Estimates, from a fitted model

Does anyone have the ML-estimated bandgap of La₀.₉₂Mn₀.₀₈F₃ handy?
It's 5.95 eV.
Input parameters for K₀.₇Na₀.₃ClO₃ (#11): ML-estimated band-gap energy = 8.40 eV
By comparison, the ML-estimated bandgap of Ba₁.₈Sr₀.₂PbO₄ (#139) is 1.49 eV.
Update: Zn3P6Nb2As2O28 ML-estimated bandgap is 4.1 eV.
The ML-estimated band-gap energy of Bi₀.₀₅As₁.₉₅O₅ (room temperature) is 3.7 eV.
Similarly, the ML-estimated band-gap energy of Gd₂Ge₀.₈Sn₀.₂Bi₂O₈ (#60) is 3.4 eV.
The ML-estimated band gap of K2MoSe4 is 2.33 eV.
BaCo2O4 | ML-estimated energy gap | 0.86 electron-volts